Crystal; Symmetry; System; Method; Remark; Result
monoclinic SrCo4O7 (strontium cobalt oxide); C2/c; Sr_{i} diffusion, ion charge: 2, path: the easiest; ML-r2SCAN on a learned potential's paths; -; Em 0.8 eV
ZnGaPS; R3m; As on P's site; an ML model of the study of a defect (r2SCAN, against HSE06's band edges, with one trapped carrier's self-interaction removed); further charges may be stable; formation energy of the defect with the Fermi level at mid-gap, under growth conditions that favour it 0.1 eV
LiTaO3(11−20)–Sn(100) interface; -; -; ML-r2SCAN+rVV10 with HSE06 band edges; -; barrier height ΦBn 1.0 eV
Y2Pt3Ge5; Ibam; -; ML-DFT-PBEsol; -; E_form -0.8 eV atom⁻¹